Surrogate-model predictions

P2$_{1}$/m Ir$_{4}$Si$_{5}$(001)/P6$_{3}$/mmc MoTe$_{2}$(0001) junction; ML-estimated r²SCAN+rVV10 (remark: this method failed a lab check: work of separation); work of separation: 1.19 J/m²
P42/mnm MoO2(101) on Fd-3m Mg2GeO4(111); ML-estimated r²SCAN+rVV10 (remark: this method failed a lab check: work of separation); work of separation: 3.02 J/m²
Fe(110)/MoO$_{2}$(010) (tugarinovite structure) interface; ML-estimated r²SCAN+rVV10 (remark: this method has passed no lab check, and failed one on pairs that react); work of separation: 2.37 J/m²
Fd-3m LiGa(111)/Pnma GeS(100) junction; ML-estimated r²SCAN+rVV10 (remark: this method failed a lab check: work of separation); work of separation: 0.75 J/m²
P6$_{3}$/mmc Tl(0001)/Pm-3m SrHg(111) junction; ML-estimated r²SCAN+rVV10; work of separation: 1.33 J/m²
Pm-3m TiRu(100)/Pm-3m SrMg(110) junction; ML-estimated r²SCAN+rVV10; work of separation: 2.65 J/m²
P6$_{3}$/mmc Ru(10-10)/P4$_{2}$/mnm TiO$_{2}$(100) junction; ML-estimated r²SCAN+rVV10 (remark: this method failed a lab check: work of separation); work of separation: 1.37 J/m²
P6$_{3}$/mmc Tc(10-10)/Fm-3m Co$_{2}$MnSi(111) junction; ML-estimated r²SCAN+rVV10; work of separation: 4.75 J/m²
P63/mmc Os(0001) on I-42d ZnGeP2(100); ML-estimated r²SCAN+rVV10 (remark: this method failed a lab check: work of separation); work of separation: 2.83 J/m²
P4/nmm InBi(102) on P21/c MoO2(010); ML-estimated r²SCAN+rVV10; work of separation: 0.61 J/m²
Fe(110)/NbB(111) (CrB structure) interface; ML-estimated r²SCAN+rVV10 (remark: this method has passed no lab check, and failed one on pairs that react); work of separation: 4.55 J/m²
Fm-3m Ar(111)/F-43m GaN(111)A junction; ML-estimated r²SCAN+rVV10; work of separation: 0.22 J/m²
R-3c Ni$_{3}$C(01-12)/P-31m CaSb$_{2}$O$_{6}$(11-20) junction; ML-estimated r²SCAN+rVV10 (remark: this method failed a lab check: work of separation); work of separation: 2.31 J/m²
R-3m Bi(01-12) on P63mc CdSe(10-10); ML-estimated r²SCAN+rVV10 (remark: this method failed a lab check: work of separation); work of separation: 0.36 J/m²
P-4m2 InGaSb$_{2}$(001) [zincblende (100)]/I4/mcm RbN$_{3}$(001) junction; ML-estimated r²SCAN+rVV10; work of separation: 0.58 J/m²
Pm-3m PrMg(100)/P-3m1 TiTe$_{2}$(0001) junction; ML-estimated r²SCAN+rVV10; work of separation: 1.64 J/m²
R-3m NaLuS$_{2}$(0001)/R3m InSe(0001) junction; ML-estimated r²SCAN+rVV10; work of separation: 0.25 J/m²
I4/mmm Pt2Si(100) on Fd-3m ZrW2(100); ML-estimated r²SCAN+rVV10; work of separation: 4.62 J/m²
Ibam Ti6Ge5(010) on I4/mmm MoSi2(101); ML-estimated r²SCAN+rVV10; work of separation: 3.2 J/m²
Pm-3m ScAl$_{3}$(110)/F-43m BAs(110) junction; ML-estimated r²SCAN+rVV10 (remark: this method failed a lab check: work of separation); work of separation: 1.99 J/m²
Pm-3m TbHg(110) on Cmcm FeAl6(100); ML-estimated r²SCAN+rVV10; work of separation: 2.31 J/m²
Im-3 CoSb$_{3}$(110)/Fd-3m Si(110) junction; ML-estimated r²SCAN+rVV10; work of separation: 1.94 J/m²
Pm-3m MgAg(110)/Imma NiFe$_{2}$O$_{4}$(100) [spinel (110)] junction; ML-estimated r²SCAN+rVV10 (remark: this method failed a lab check: work of separation); work of separation: 2.05 J/m²
Cmmm Ta$_{5}$B$_{6}$(010)/I4/m Ti$_{5}$Te$_{4}$(110) junction; ML-estimated r²SCAN+rVV10; work of separation: 1.93 J/m²